| formula | space group | system | theory | surface energy σ [J/m²] |
|---|---|---|---|---|
| CaAuIn(11-20) | P-62m, No. 189 | - | ML-r2SCAN | 0.88 |
| NiBa₃O₄(100) | Pmn2₁, No. 31 | - | ML-r2SCAN | 0.53 |
| Os₂As₃P(111) | Pm, No. 6 | - | ML-r2SCAN | 1.71 |
| ZrY₂Ga₂(102) | I4/mmm, No. 139 | - | ML-r2SCAN | 1.35 |
| Co₄Al₂O₉(01-12) | P-3c1, No. 165 | - | ML-r2SCAN | 1.90 |
| Mg₃Pd₃Au₂B(21-30) | P-62m, No. 189 | - | ML-r2SCAN | 1.24 |
| ZrRh₄Al₃(103) | P4/mmm, No. 123 | - | ML-r2SCAN | 1.97 |
| Ag₂NbO₃(0001) | R-3, No. 148 | - | ML-PBEsol | 0.57 |
| CaSc₈Tc(ON₂)₁₀(01-16) | P-3m1, No. 164 | - | ML-r2SCAN | 0.91 |
| K2B3C3 | P321 | (11-20) surface | ML-r2SCAN | 0.58 |
| Sc3Zr2ZnSb3 | P63/mcm | (10-12) surface | ML-r²SCAN+rVV10 | 1.41 |
| Na2Sn2Se3 | C2/c | (010) surface | ML-r2SCAN | 0.21 |
| Ti9Ge3BN3 | I212121 | (110) surface | ML-r2SCAN | 1.94 |
| Co₃MnSe₄(100) | Pmn2₁, No. 31 | - | ML-r²SCAN+rVV10 | 0.54 |
| TaMn₈Ga₃(101) | Immm, No. 71 | - | ML-r2SCAN | 1.73 |
| NbNiP(210) | Pnma, No. 62 | - | ML-r2SCAN | 1.78 |
| BaSr₃Ga₂Nb₂O₁₂(101) | P4₂/mcm, No. 132 | - | ML-r2SCAN | 1.33 |
| CsMoO₂F₃(010) | Imma, No. 74 | - | ML-PBEsol | 0.11 |
| Ca5Mg4Ga5Ag8 | P6/m | (10-10) surface | ML-r2SCAN | 0.86 |
| Sm₈Sb₃O₈(001) | C2/m, No. 12 | - | ML-r2SCAN | 0.88 |
| Ti4NbIn3 | P4/mmm | (301) surface | ML-r2SCAN | 1.65 |
| Hf2NSe | R-3m | (10-14) surface | ML-r2SCAN | 0.84 |
| Mn₃ScO₆(110) | Ia-3, No. 206 | - | ML-r2SCAN | 1.04 |
| Tb2Ni3Co | R-3m | (11-26) surface | ML-r2SCAN | 1.62 |
| Sc₃CdN(310) | Pm-3m, No. 221 | - | ML-r2SCAN | 1.81 |
| Ca2MgIn | Cmcm | (010) surface | ML-r2SCAN | 0.57 |
| Au₃AsSe₄(230) | Pmn2₁, No. 31 | - | ML-r²SCAN+rVV10 | 0.24 |
| La₂O₂(CN₂) | P-3m1, No. 164 | (11-20) surface | ML-r2SCAN | 0.82 |
| Zn3TeS2 | Cc | (010) surface | ML-r2SCAN | 0.40 |
| AuGaI₄(10-2) | P2/c, No. 13 | - | ML-r2SCAN | 0.05 |
| Ti₅PdSb₂(100) | I4/mcm, No. 140 | - | ML-r2SCAN | 1.42 |
| CsCa(NO₂)₃(01-15) | R3, No. 146 | - | ML-r2SCAN | 0.25 |